Estimated by a model fitted to DFT

ML-predicted HSE06 predicts that the Y-N pair (Y_Hf–Nᵢ) in m-HfO₂ (remark: shallow levels aren't counted) has a transition level above valence band (+3/+2) of 0.11 eV.

estimated HSE06 gives As on O's site next to F on O's site in α-Al2O3 in R-3c (remark: shallow levels aren't counted) a transition level above valence band (+3/+2) of 1.42 eV.

ML-predicted HSE06 gives the Ni-Y pair (Ni_Zn–Y_Zn) in ZnTe (zinc telluride) (remark: shallow levels aren't counted) a transition level above valence band (+1/0) of 0.87 eV.

surrogate HSE06 predicts that the Hf-Hf pair (Hf_Ga–Hf_Ga) in GaN (gallium nitride) (remark: shallow levels aren't counted) has a transition level above valence band (+2/+1) of 2.99 eV.

ML-predicted HSE06 gives the Al-Y pair (Al_Ge–Y_Ge) in Ge (remark: shallow levels aren't counted) a transition level above valence band (0/-1) of 0.16 eV.

estimated HSE06 gives the Mo-Cu pair (Mo_In–Cuᵢ) in InP (indium phosphide) (remark: shallow levels aren't counted) a transition level above valence band (+3/+2) of 0.06 eV.

ML-HSE06 predicts that the Cl-Ta pair (Cl_C–Ta_Si) in 4H-SiC (remark: shallow levels aren't counted) has a transition level above valence band (+1/0) of 2.39 eV.

estimated HSE06 gives the As-Ca pair (As_N–Ca_Al) in AlN (aluminum nitride) (remark: shallow levels aren't counted) a transition level above valence band (+2/+1) of 1.21 eV.